ML estimates for possibly hypothetical materials (not simulated directly).

Compound	Functional	Remark	Result
Cd₀.₆₂₅Hg₀.₃₇₅Se/CdSe on GaSb(110)	ML-HSE06 + SOC	this method failed a lab check	ΔE_v (Hg₀.₃₇₅Cd₀.₆₂₅Se relative to CdSe) 0.3 eV
AlSb₀.₇₅P₀.₂₅/AlSb₀.₆₈₇₅P₀.₃₁₂₅ on AlAs₀.₇₅Sb₀.₂₅(001)	ML-HSE06 + SOC	this method failed a lab check	ΔE_v (AlP₀.₂₅Sb₀.₇₅ relative to AlP₀.₃₁₂₅Sb₀.₆₈₇₅) 0.1 eV
Ga₀.₁₈₇₅In₀.₈₁₂₅As/InAs on CdSe₀.₃₁₂₅Te₀.₆₈₇₅(110)	ML-HSE06 + SOC	this method failed a lab check	ΔE_v (In₀.₈₁₂₅Ga₀.₁₈₇₅As relative to InAs) 0.1 eV
GaSb₀.₄₃₇₅As₀.₅₆₂₅/Ga₀.₅₆₂₅In₀.₄₃₇₅As on GaAs(001)	ML-HSE06 + SOC	this method failed a lab check	ΔE_v (GaAs₀.₅₆₂₅Sb₀.₄₃₇₅ relative to In₀.₄₃₇₅Ga₀.₅₆₂₅As) 0.4 eV
ZnSe/Al0.125Ga0.875As on AlP0.875Sb0.125(110)	ML-HSE06 + SOC	this method failed a lab check	ΔE_v (ZnSe relative to Al₀.₁₂₅Ga₀.₈₇₅As) -0.9 eV
Ge₀.₉₀₆₂₅Si₀.₀₉₃₇₅/Sn₀.₀₆₂₅Ge₀.₉₃₇₅ on Si₀.₅Ge₀.₅(001)	ML-HSE06 + SOC	this method failed a lab check	ΔE_v (Si₀.₀₉₃₇₅Ge₀.₉₀₆₂₅ relative to Ge₀.₉₃₇₅Sn₀.₀₆₂₅) -0.2 eV
In0.1875Ga0.8125As0.9375Sb0.0625/In0.125Al0.875As on GaAs(110)	ML-HSE06 + SOC	this method failed a lab check	ΔE_v (In₀.₁₈₇₅Ga₀.₈₁₂₅As₀.₉₃₇₅Sb₀.₀₆₂₅ relative to In₀.₁₂₅Al₀.₈₇₅As) 0.6 eV
In₀.₄₃₇₅Ga₀.₅₆₂₅P₀.₃₁₂₅Sb₀.₆₈₇₅/InP₀.₃₁₂₅As₀.₆₈₇₅ on InAs(110)	ML-HSE06 + SOC	this method failed a lab check	ΔE_v (In₀.₄₃₇₅Ga₀.₅₆₂₅P₀.₃₁₂₅Sb₀.₆₈₇₅ relative to InAs₀.₆₈₇₅P₀.₃₁₂₅) 0.5 eV
Al₀.₁₈₇₅In₀.₈₁₂₅P/Ga₀.₆₈₇₅Al₀.₃₁₂₅As on InP(110)	ML-HSE06 + SOC	this method failed a lab check	ΔE_v (In₀.₈₁₂₅Al₀.₁₈₇₅P relative to Al₀.₃₁₂₅Ga₀.₆₈₇₅As) -0.5 eV
ZnSe/Al₀.₁₈₇₅Ga₀.₈₁₂₅P₀.₅Sb₀.₅ on ZnSe(001)	ML-HSE06 + SOC	this method failed a lab check	ΔE_v (ZnSe relative to Al₀.₁₈₇₅Ga₀.₈₁₂₅P₀.₅Sb₀.₅) -1.3 eV
Hg₀.₀₆₂₅Zn₀.₉₃₇₅S₀.₈₇₅Se₀.₁₂₅/ZnS on ZnS(001)	ML-HSE06 + SOC	this method failed a lab check	ΔE_v (Hg₀.₀₆₂₅Zn₀.₉₃₇₅S₀.₈₇₅Se₀.₁₂₅ relative to ZnS) 0.3 eV
Ga₀.₂₅Al₀.₇₅As/GaSb₀.₁₂₅As₀.₈₇₅ on In₀.₂₅Ga₀.₇₅As(110)	ML-HSE06 + SOC	this method failed a lab check	ΔE_v (Al₀.₇₅Ga₀.₂₅As relative to GaAs₀.₈₇₅Sb₀.₁₂₅) -0.6 eV
AlAs0.6875Sb0.3125/Al0.125Ga0.875As on In0.125Ga0.875As(001)	ML-HSE06 + SOC	this method failed a lab check	ΔE_v (AlAs₀.₆₈₇₅Sb₀.₃₁₂₅ relative to Al₀.₁₂₅Ga₀.₈₇₅As) 0.0 eV
Cd₀.₈₁₂₅Zn₀.₁₈₇₅Se/Zn₀.₁₈₇₅Cd₀.₈₁₂₅Se₀.₃₇₅Te₀.₆₂₅ on InP(001)	ML-HSE06 + SOC	this method failed a lab check	ΔE_v (Zn₀.₁₈₇₅Cd₀.₈₁₂₅Se relative to Zn₀.₁₈₇₅Cd₀.₈₁₂₅Se₀.₃₇₅Te₀.₆₂₅) -0.8 eV
In₀.₃₇₅Al₀.₁₈₇₅Ga₀.₄₃₇₅As/In₀.₁₂₅Al₀.₃₇₅Ga₀.₅As on GaAs(001)	ML-HSE06 + SOC	this method failed a lab check	ΔE_v (In₀.₃₇₅Al₀.₁₈₇₅Ga₀.₄₃₇₅As relative to In₀.₁₂₅Al₀.₃₇₅Ga₀.₅As) 0.2 eV
Ga₀.₄₃₇₅Al₀.₅₆₂₅As/GaAs on InP(001)	ML-HSE06 + SOC	this method failed a lab check	ΔE_v (Al₀.₅₆₂₅Ga₀.₄₃₇₅As relative to GaAs) -0.3 eV